Neural-network predictions for possibly hypothetical materials.

| crystal | space group | method | elastic shear modulus [GPa] |
|---|---|---|---|
| Sc4HO2 | P-42m | ML-r2SCAN+rVV10 | 45 |